Every entry in this file is a machine-learned estimate of what the listed functional would return, not a calculated or measured result. Some random noise has been added.

When the vacancy-dopant cluster Te3V in germanium with the Cr_i defect attached (remark: all defects neutral) is treated with ML-estimated HSE06, the interstitial trapping energy is about 1.3 eV.
Density functional theory with ML-estimated HSE06 puts the binding energy (neutral pair relative to its separate neutral parts, positive if bound) for SiGe, ordered as zinc blende (the real alloy is random) containing interstitial Zr and the W_Ge substitutional defect as nearest neighbours at 2.2 eV.
For one Br atom in place of a host Si atom paired with F occupying one Si site at nearest-neighbour distance in silicon, the ML-estimated HSE06 neutral-pair binding energy (positive when the pair is more stable than its separate neutral parts) is about 2.8 eV.
[ML-estimated HSE06] The total vacancy-dopant binding energy for a monovacancy with one C and one Te substituted in its first shell in germanium (remark: all defects neutral) is 2.6 eV.
For a system consisting of a single Re atom replacing Si as a nearest neighbour of one Mn atom in place of a host Ge atom in SiGe (F-43m), the ML-estimated HSE06 pair binding energy (neutral charge states, negative if unbound) is 1.8 eV.
Going by ML-estimated HSE06, the defect-pair binding energy (all species neutral, positive for attraction) for a pair of adjacent defects in silicon comprising substitutional Te and the Br-on-Si substitution should be about 2.25 eV.
Going by ML-estimated HSE06, the binding energy (cost of moving the two defects far apart, all species neutral) for the nearest-neighbour configuration of substitutional Zn on the Si site and a single Al atom replacing Si in Si should be 0.94 eV.
In this work, the sequential binding energy (energy with which the preformed neutral cluster holds one further neutral interstitial) for interstitial O trapped by the Sn3V complex in Si at the ML-estimated HSE06 level is 1.3 eV.
The ML-estimated HSE06 prediction for the binding energy (cost of moving the two defects far apart, all species neutral) of Fe at an interstitial site paired with Br substituting for Si at nearest-neighbour distance in SiGe, ordered as zinc blende (the real alloy is random) is 1.65 eV.
Checked the ML-estimated HSE06 trapping energy (energy released when the neutral cluster binds one more neutral interstitial) for a monovacancy with two Ga substituted in its first shell in silicon after capturing interstitial Cr and got 2.56 eV.
[ML-estimated HSE06] The stepwise interstitial binding energy for a dopant-vacancy complex of composition Zn4V in germanium with an extra H atom between lattice sites attached (remark: all defects neutral) is 2.0 eV.
In the ML-estimated HSE06 description of the Al_Ge substitutional defect and Bi substituting for Si on neighbouring sites in SiGe, the binding energy (cost of moving the two defects far apart, all species neutral) is 1.52 eV.
Within ML-estimated HSE06, the trap binding energy (last interstitial only, all species neutral, positive if trapped) for Ni at an interstitial site added to a dopant-vacancy complex of composition MgV in Ge comes to 2.00 eV.
